Estimates for ideal, clean interfaces

[ML-r2SCAN+rVV10] Pnnm NiSb2(010) on I41/a SrWO4(101) (remark: this method failed a lab check: work of separation): work of separation = 0.39 J/m²
[ML-r2SCAN+rVV10] ScSb(100) grown on CaBr2(100) (remark: this method failed a lab check: work of separation): work of separation = 0.46 J/m²
[ML-r2SCAN+rVV10] PbSe(100) grown on cubic GeTe(100): work of separation = 0.6 J/m²
[ML-r2SCAN+rVV10] Pm-3n V3Sn(111) on P21/m TaSe3(10-1): work of separation = 2.34 J/m²
[ML-r2SCAN+rVV10] Pmmn RuB2(110) on P4132 Mo3Al2C(110): work of separation = 3.92 J/m²
[ML-r2SCAN+rVV10] Rb2CaH4(001) grown on Sr2ZnN2(001): work of separation = 0.25 J/m²
[ML-r2SCAN+rVV10] Cc Cu2SiS3(010) on Fm-3m PbSe(100): work of separation = 0.48 J/m²
[ML-r2SCAN+rVV10] VB2(10-11) grown on BaCu2Se2(001) (remark: this method failed a lab check: work of separation): work of separation = 1.78 J/m²
[ML-r2SCAN+rVV10] AlInN2(100) [wurtzite (11-20)] grown on LaYO3(110): work of separation = 2.49 J/m²
[ML-r2SCAN+rVV10] CoAl(110) coating on Nb2O5(111) (remark: this method failed a lab check: a work of adhesion's change between two substrates): work of separation = 1.35 J/m²
[ML-r2SCAN+rVV10] LaGa2(10-11) grown on ZrTe(11-20): work of separation = 1.37 J/m²
[ML-r2SCAN+rVV10] LaVO4(011) grown on In2Ge2O7(010): work of separation = 1.24 J/m²
[ML-r2SCAN+rVV10] Rh2P(110) grown on NiSi2(110): work of separation = 3.27 J/m²
[ML-r2SCAN+rVV10] Al3Sc(111) on PtSi(210) (MnP structure) (remark: this method has passed no lab check, and failed one on pairs that react): work of separation = 2.47 J/m²
[ML-r2SCAN+rVV10] Li(110) grown on TiGe2(010): work of separation = 1.64 J/m²
[ML-r2SCAN+rVV10] Cu(110) grown on TaC(100): work of separation = 2.25 J/m²
[ML-r2SCAN+rVV10] P63/mmc Nb4AlC3(0001) on Fm-3m MgSe(100) (remark: this method failed a lab check: work of separation): work of separation = 1.76 J/m²
[ML-r2SCAN+rVV10] SrHfO3(010) grown on KMgF3(100): work of separation = 2.07 J/m²
[ML-r2SCAN+rVV10] Ta5B6(010) grown on Pd(110): work of separation = 5.17 J/m²
[ML-r2SCAN+rVV10] Pt3Sn(111) coating on HfGeO4(001) (remark: this method failed a lab check: a work of adhesion's change between two substrates): work of separation = 0.81 J/m²
[ML-r2SCAN+rVV10] TaN(10-10) (P-62m) grown on LiC(101) (remark: this method failed a lab check: work of separation): work of separation = 2.12 J/m²
[ML-r2SCAN+rVV10] LaPb3(100) grown on TiSi(110): work of separation = 1.75 J/m²
[ML-r2SCAN+rVV10] monoclinic MoO2(100) grown on PtGe2(010): work of separation = 1.16 J/m²
[ML-r2SCAN+rVV10] P63mc MoN(10-10) on P21/c Pd7Se2(001): work of separation = 2.78 J/m²
[ML-r2SCAN+rVV10] Cmcm CrB(010) on Fm-3m Ir(110): work of separation = 5.39 J/m²
[ML-r2SCAN+rVV10] ZrSi2(010) grown on TiGa3(001): work of separation = 4.3 J/m²
[ML-r2SCAN+rVV10] RbCl(100) grown on Ag2SiO3(001): work of separation = 0.57 J/m²
[ML-r2SCAN+rVV10] SrCaGe(001) grown on AlPO4(0001): work of separation = 2.19 J/m²
[ML-r2SCAN+rVV10] Zr2InN(0001) grown on AgGaTe2(103) (remark: this method failed a lab check: work of separation): work of separation = 2.53 J/m²
[ML-r2SCAN+rVV10] CuPd(110) coating on AlN(11−20) (remark: this method failed its lab check): work of separation = 2.2 J/m²
[ML-r2SCAN+rVV10] Zn(0001) grown on K(111): work of separation = 0.73 J/m²
[ML-r2SCAN+rVV10] Fe3Si(111) grown on Ca3SnO(110) (remark: this method failed a lab check: work of separation): work of separation = 1.66 J/m²